ML estimates for known or invented materials:

With ML-r2SCAN with HSE06 band edges, we obtain for sodium on the aluminum site in orthorhombic NaAlSe2 (Pna21, no. 33) (in the growth that favours it most) (remark: further charges may be stable) a formation energy with Fermi level at valence band top (charge -1) of 3.16 eV. Calculations on a lanthanum vacancy in cubic LaPdSb (F-43m, no. 216) (in the growth that favours it most) with ML-r2SCAN with HSE06 band edges (remark: further charges may be stable) yield a formation energy with Fermi level at valence band top (charge -1) of 1.98 eV. With ML-r2SCAN with HSE06 band edges, we obtain for interstitial hydrogen in orthorhombic VSbO4 (Pna21, no. 33) (in the growth that favours it most) (remark: further charges may be stable) a formation energy with Fermi level at valence band top (charge -1) of 3.97 eV. Calculations on interstitial hydrogen in orthorhombic SrBiO2Br (Cmcm, no. 63) (in the growth that favours it most) with ML-r2SCAN with HSE06 band edges (remark: further charges may be stable) yield a formation energy with Fermi level at valence band top (charge -1) of 5.15 eV.